Estimates from a network trained on simulations for possibly hypothetical materials:

formula & space group & system & functional & remark & result \\
\hline
BaNaB$_{9}$O$_{15}$ & P4/mbm & - & ML-HSE06 & - & estimated bandgap energy 7.33 eV \\
GaZr$_{2}$B$_{2}$N$_{2}$ & R$\bar{3}$m & - & ML-r²SCAN & - & estimated bandgap energy 0.00 eV \\
amorphous SnAlWO$_{x}$ (Sn:Al:W = 71:16:13) & - & - & ML-r2SCAN+rVV10 & a learned potential made the glass & volumetric mass density 6.23 g/cm3 \\
HgB$_{2}$Ge$_{2}$O$_{6}$ & P$\bar{3}$1m & - & ML-HSE06 & - & total (electronic + ionic) dielectric constant 6.47 \\
GaZnNi$_{4}$Ru$_{2}$(112) & P4/mmm & - & ML-RPBE & - & E$_{ad}$ of O using RPBE 0.06 eV \\
Zn$_{3}$Ni$_{2}$Zr$_{2}$(100) & C2/m & - & ML-r²SCAN & - & work function 4.20 eV \\
Os on 3C-SiC(001) & - & - & ML-r2SCAN with HSE06 band edges & this method failed a lab check & n-type SBH 0.65 eV \\
Al$_{2}$Pd$_{3}$Sr$_{3}$(132) & Cmcm & - & ML-r²SCAN & - & specific surface energy 0.73 J/m^2 \\
Tc$_{2}$MgO$_{8}$ & P$\bar{3}$m1 & - & ML-r2SCAN+rVV10 & - & electron effective mass m* 4.3 m₀ \\
PtBiCuSe$_{2}$ & Cmc2$_{1}$ & - & ML-r²SCAN & - & bulk modulus B 87 GPa \\
CdGeTeSe & P3m1 & I on Se's site, in the growth that favours it most & ML-r2SCAN with HSE06 band edges & further charges may be stable & defect formation energy E^f for a mid-gap Fermi level 0.99 eV \\
IrO$_{2}$/α-Ga$_{2}$O$_{3}$(0001) contact & - & - & ML-r²SCAN & - & interfacial energy 1.25 J/m^2 \\
amorphous Ta43Si36Cr21 oxynitride with 29% N & - & - & ML-r²SCAN & a learned potential made the glass & formation energy -2.26 eV atom⁻¹ \\
Sb$_{3}$Te$_{2}$AsAu$_{3}$ & Amm2 & - & ML-r2SCAN+rVV10 & - & E$_{form}$ 0.01 eV atom⁻¹ \\
InIr$_{6}$Zr$_{5}$ & P$\bar{6}$ & - & ML-r²SCAN & - & estimated bandgap energy 0.00 eV \\
InZn$_{2}$LiSe$_{4}$(101) & I$\bar{4}$2m & - & ML-r²SCAN & - & VBM depth below vacuum 5.87 eV \\